Machine-learning estimates, not calculations

ML-predicted r2SCAN+rVV10 predicts that a TiAl(101)/Ta-terminated tungsten carbide-type TaN(10−11) stack (remark: this method has passed no lab check, and failed one on pairs that react) has a work of separation of 3.91 J/m².